Estimates for ideal, clean interfaces

[surrogate r²SCAN+rVV10] rhombohedral SnSb2Te4(0001) on top of orthorhombic Bi2O2S(110): work of separation = 0.27 J/m²
[surrogate r²SCAN+rVV10] rhombohedral Y2C(0001) on top of tetragonal IrO2(110): work of separation = 5.26 J/m²